melt-quenched amorphous Si₀.₄₁Al₀.₃₃Ta₀.₂₆O₁.₁₅₂N₀.₅₄₂ / an ML model of a learned potential / density 4.38 g/cm³
melt-quenched amorphous 54Ga₂O₃–30Ta₂O₅–16Al₂O₃ (mol%) / an ML model of a learned potential / density 5.17 g/cm³
melt-quenched amorphous As₄₅S₅₅ / an ML model of a learned potential / density 3.08 g/cm³
amorphous Si50Sr44Ti6 oxide / an ML model of a learned potential / density 3.45 g/cm³
melt-quenched amorphous Te₁₄Si₁₄Se₇₂ / an ML model of a learned potential / density 3.98 g/cm³
melt-quenched amorphous Si₀.₆Al₀.₃₇Sr₀.₀₃O₁.₁₆₉N₀.₄₁₁ / an ML model of a learned potential / density 2.74 g/cm³
melt-quenched amorphous 55.2Al₂O₃–40SiO₂–4.8Y₂O₃ (mol%) / an ML model of a learned potential / density 2.89 g/cm³
melt-quenched amorphous Ga₀.₅₉Al₀.₄₁O₁.₀₉₁N₀.₂₇₃ / an ML model of a learned potential / density 3.82 g/cm³
melt-quenched amorphous Ge₃₅Si₂₂Te₃₄S₉ / an ML model of a learned potential / density 4.40 g/cm³
melt-quenched amorphous Y₀.₅₆Si₀.₄₄O₀.₉₁₄N₀.₅₃₇ / an ML model of a learned potential / density 4.31 g/cm³
melt-quenched amorphous Sb₂₅Si₃Se₅₀Te₂₂ / an ML model of a learned potential / density 5.15 g/cm³
melt-quenched amorphous 34.2Al₂O₃–59.1SiO₂–6.7SrO (mol%) / an ML model of a learned potential / density 2.62 g/cm³